> what's the room-temperature ML-estimated band-gap energy of Zn0.38Cd0.62Te?
1.7 eV
Summary
PCuS
ML-estimated band gap: 1.1 eV
Ba$_{0.1}$Sr$_{0.9}$Si$_2$ / ML-estimated E_g / 0.34 eV
In0.07Ga0.93As0.8P0.2 -> ML-estimated bandgap: 1.78 eV